Properties predicted by machine learning for known or invented materials (not simulated directly)

amorphous Hf24.6Y6.7Al6O51.4N11.3 by ML-r²SCAN+rVV10 (remark: a learned potential made the glass) → elastic modulus 147 GPa
amorphous tungsten-cobalt-tantalum-gallium (56 at.% W, 30 at.% Co, 9 at.% Ta and 5 at.% Ga) by ML-DFT-r2SCAN (remark: a learned potential made the glass; the modulus is about 15% above a fully relaxed glass's) → elastic modulus 194 GPa
amorphous cobalt-niobium-boron (71 at.% Co, 5 at.% Nb and 24 at.% B) by ML-DFT-r2SCAN (remark: a learned potential made the glass; the modulus is about 15% above a fully relaxed glass's) → elastic modulus 192 GPa
amorphous SiN1.381 (density 2.421 g/cm³) by ML-r²SCAN+rVV10 (remark: a learned potential made the glass) → elastic modulus 181 GPa
amorphous germanium-arsenic-tellurium (35 at.% Ge, 20 at.% As and 45 at.% Te) by ML-r²SCAN+rVV10 (remark: a learned potential made the glass) → elastic modulus 26.8 GPa
amorphous Sn49Sb31W20 oxide by ML-r²SCAN+rVV10 (remark: a learned potential made the glass) → elastic modulus 91 GPa
amorphous B0.656C0.089N0.256:H (10 at.% H, density 2.340 g/cm³) by ML-r²SCAN+rVV10 (remark: a learned potential made the glass) → elastic modulus 278 GPa
amorphous aluminum-antimony-tellurium-selenium (8 at.% Al, 20 at.% Sb, 37 at.% Te and 35 at.% Se) by ML-r²SCAN+rVV10 (remark: a learned potential made the glass) → elastic modulus 20.7 GPa
amorphous Ge23Si50Se27 by ML-r²SCAN+rVV10 (remark: a learned potential made the glass) → elastic modulus 66 GPa
amorphous Al25.9Ge15.2O37.6N21.2 by ML-r²SCAN+rVV10 (remark: a learned potential made the glass) → elastic modulus 155 GPa
amorphous boron-carbon-nitrogen (23 at.% B, 61 at.% C and 16 at.% N, density 2.743 g/cm³) by ML-r²SCAN+rVV10 (remark: a learned potential made the glass) → elastic modulus 420 GPa
amorphous Sn-Zn-Ga-In-O (cation ratio Sn:Zn:Ga:In = 60:20:11:9) by ML-r²SCAN+rVV10 (remark: a learned potential made the glass) → elastic modulus 122 GPa
amorphous tantalum-arsenic-antimony-tellurium (9 at.% Ta, 12 at.% As, 22 at.% Sb and 57 at.% Te) by ML-r²SCAN+rVV10 (remark: a learned potential made the glass) → elastic modulus 23.0 GPa
amorphous Al59Fe16B14K11 oxide by ML-r²SCAN+rVV10 (remark: a learned potential made the glass) → elastic modulus 90 GPa
amorphous Mg32Co24Zr31B13 by ML-DFT-r2SCAN (remark: a learned potential made the glass; the modulus is about 15% above a fully relaxed glass's) → elastic modulus 76 GPa
amorphous nickel-calcium-tungsten-phosphorus (65 at.% Ni, 16 at.% Ca, 5 at.% W and 14 at.% P) by ML-DFT-r2SCAN (remark: a learned potential made the glass; the modulus is about 15% above a fully relaxed glass's) → elastic modulus 89 GPa